Task: estimate the ML-r2SCAN with hybrid band edges result for Hf0.8Y0.2O1.38N0.35 in contact with InAs (remark: a learned potential made the glass; this method failed a lab check).
Answer: conduction-band offset ΔEc (insulator relative to the semiconductor) 2.93 eV

Q: What does ML-r2SCAN with hybrid band edges give for Lu0.5Hf0.5O1.07N0.46 in contact with Si (remark: a learned potential made the glass; this method failed a lab check)?
A: The conduction-band offset ΔEc (insulator relative to the semiconductor) is 1.26 eV.

Q: What does ML-r2SCAN with hybrid band edges give for amorphous Ge0.5Y0.5O1.5N0.17 on 4H-SiC (remark: a learned potential made the glass; this method failed a lab check)?
A: The conduction-band offset ΔEc (insulator relative to the semiconductor) is 0.16 eV.

Q: What does ML-r2SCAN with hybrid band edges give for Y0.8Si0.2O1.6 in contact with GaN (remark: a learned potential made the glass; this method failed a lab check)?
A: The conduction-band offset ΔEc (insulator relative to the semiconductor) is 1.99 eV.

Q: What does ML-r2SCAN with hybrid band edges give for Sc0.7Ti0.3Te1.65 in contact with 4H-SiC (remark: a learned potential made the glass; this method failed a lab check)?
A: The conduction-band offset ΔEc (insulator relative to the semiconductor) is 0.31 eV.

Q: What does ML-r2SCAN with hybrid band edges give for Ti0.8Tb0.2O1.9 in contact with GaP (remark: a learned potential made the glass; this method failed a lab check; 4f levels left out)?
A: The conduction-band offset ΔEc (insulator relative to the semiconductor) is 0.25 eV.

Q: What does ML-r2SCAN with hybrid band edges give for Ti0.8Er0.2O1.63N0.18 in contact with 1L-WSe2 (remark: a learned potential made the glass; this method failed a lab check; 4f levels left out)?
A: The conduction-band offset ΔEc (insulator relative to the semiconductor) is 0.07 eV.

Task: estimate the ML-r2SCAN with hybrid band edges result for Ca0.8Zr0.2O1.2 in contact with 1L-WSe2 (remark: a learned potential made the glass; this method failed a lab check).
Answer: conduction-band offset ΔEc (insulator relative to the semiconductor) 2.68 eV

Task: estimate the ML-r2SCAN with hybrid band edges result for Al0.7Ga0.3O1.5 in contact with Ge (remark: a learned potential made the glass; this method failed a lab check).
Answer: conduction-band offset ΔEc (insulator relative to the semiconductor) 1.76 eV

Task: estimate the ML-r2SCAN with hybrid band edges result for Dy0.6B0.4O1.5 in contact with 4H-SiC (remark: a learned potential made the glass; this method failed a lab check; 4f levels left out).
Answer: conduction-band offset ΔEc (insulator relative to the semiconductor) 1.01 eV

Q: What does ML-r2SCAN with hybrid band edges give for amorphous AlTmO3 on GaN (remark: a learned potential made the glass; this method failed a lab check; 4f levels left out)?
A: The conduction-band offset ΔEc (insulator relative to the semiconductor) is 1.96 eV.

Q: What does ML-r2SCAN with hybrid band edges give for Y0.7Ga0.3O1.5 in contact with GaN (remark: a learned potential made the glass; this method failed a lab check)?
A: The conduction-band offset ΔEc (insulator relative to the semiconductor) is 1.18 eV.

Q: What does ML-r2SCAN with hybrid band edges give for SiO0.8N0.8 in contact with 1L-WS2 (remark: a learned potential made the glass; this method failed a lab check)?
A: The conduction-band offset ΔEc (insulator relative to the semiconductor) is 2.13 eV.

Task: estimate the ML-r2SCAN with hybrid band edges result for Y0.6Al0.4O1.09N0.27 in contact with GaN (remark: a learned potential made the glass; this method failed a lab check).
Answer: conduction-band offset ΔEc (insulator relative to the semiconductor) 1.45 eV

Q: What does ML-r2SCAN with hybrid band edges give for Hf0.7Lu0.3O1.85 in contact with 4H-SiC (remark: a learned potential made the glass; this method failed a lab check)?
A: The conduction-band offset ΔEc (insulator relative to the semiconductor) is 0.72 eV.

Task: estimate the ML-r2SCAN with hybrid band edges result for La0.9Zn0.1O1.05 in contact with Si (remark: a learned potential made the glass; this method failed a lab check).
Answer: conduction-band offset ΔEc (insulator relative to the semiconductor) 1.44 eV

Task: estimate the ML-r2SCAN with hybrid band edges result for Al0.6Ta0.4O1.9 in contact with 1L-WSe2 (remark: a learned potential made the glass; this method failed a lab check).
Answer: conduction-band offset ΔEc (insulator relative to the semiconductor) 0.87 eV

Task: estimate the ML-r2SCAN with hybrid band edges result for Ge0.8Nb0.2O2.1 in contact with GaN (remark: a learned potential made the glass; this method failed a lab check).
Answer: conduction-band offset ΔEc (insulator relative to the semiconductor) 1.22 eV

Task: estimate the ML-r2SCAN with hybrid band edges result for amorphous Nb0.8Ti0.2O2.4 on GaN (remark: a learned potential made the glass; this method failed a lab check).
Answer: conduction-band offset ΔEc (insulator relative to the semiconductor) 0.76 eV

Task: estimate the ML-r2SCAN with hybrid band edges result for Hf0.7Ti0.3O2 in contact with Si (remark: a learned potential made the glass; this method failed a lab check).
Answer: conduction-band offset ΔEc (insulator relative to the semiconductor) 0.80 eV

Q: What does ML-r2SCAN with hybrid band edges give for Mg0.6Ti0.4O1.4 in contact with Si (remark: a learned potential made the glass; this method failed a lab check)?
A: The conduction-band offset ΔEc (insulator relative to the semiconductor) is 0.92 eV.

Task: estimate the ML-r2SCAN with hybrid band edges result for Ti0.6Hf0.4O2 in contact with GaAs (remark: a learned potential made the glass; this method failed a lab check).
Answer: conduction-band offset ΔEc (insulator relative to the semiconductor) 0.94 eV

Q: What does ML-r2SCAN with hybrid band edges give for Lu0.6Hf0.4O1.24N0.31 in contact with 1L-MoSe2 (remark: a learned potential made the glass; this method failed a lab check)?
A: The conduction-band offset ΔEc (insulator relative to the semiconductor) is 2.42 eV.

Q: What does ML-r2SCAN with hybrid band edges give for amorphous La0.9Y0.1O1.5 on GaN (remark: a learned potential made the glass; this method failed a lab check)?
A: The conduction-band offset ΔEc (insulator relative to the semiconductor) is 1.67 eV.

Q: What does ML-r2SCAN with hybrid band edges give for YNdO3 in contact with Si (remark: a learned potential made the glass; this method failed a lab check; 4f levels left out)?
A: The conduction-band offset ΔEc (insulator relative to the semiconductor) is 1.65 eV.

Task: estimate the ML-r2SCAN with hybrid band edges result for Si0.9Sc0.1O1.95 in contact with InP (remark: a learned potential made the glass; this method failed a lab check).
Answer: conduction-band offset ΔEc (insulator relative to the semiconductor) 4.44 eV

Q: What does ML-r2SCAN with hybrid band edges give for HfZrO4 in contact with 1L-WSe2 (remark: a learned potential made the glass; this method failed a lab check)?
A: The conduction-band offset ΔEc (insulator relative to the semiconductor) is 1.26 eV.

Task: estimate the ML-r2SCAN with hybrid band edges result for Be0.9La0.1O1.05 in contact with GaN (remark: a learned potential made the glass; this method failed a lab check).
Answer: conduction-band offset ΔEc (insulator relative to the semiconductor) 2.71 eV

Q: What does ML-r2SCAN with hybrid band edges give for amorphous Dy0.9Hf0.1O1.13N0.28 on Si (remark: a learned potential made the glass; this method failed a lab check; 4f levels left out)?
A: The conduction-band offset ΔEc (insulator relative to the semiconductor) is 1.29 eV.

Task: estimate the ML-r2SCAN with hybrid band edges result for amorphous Hf0.7Zr0.3O2 on GaN (remark: a learned potential made the glass; this method failed a lab check).
Answer: conduction-band offset ΔEc (insulator relative to the semiconductor) 1.67 eV

Q: What does ML-r2SCAN with hybrid band edges give for amorphous Dy2Si2O7 on Si (remark: a learned potential made the glass; this method failed a lab check; 4f levels left out)?
A: The conduction-band offset ΔEc (insulator relative to the semiconductor) is 2.15 eV.

Task: estimate the ML-r2SCAN with hybrid band edges result for Hf0.7Y0.3O1.85 in contact with 1L-MoS2 (remark: a learned potential made the glass; this method failed a lab check).
Answer: conduction-band offset ΔEc (insulator relative to the semiconductor) 2.80 eV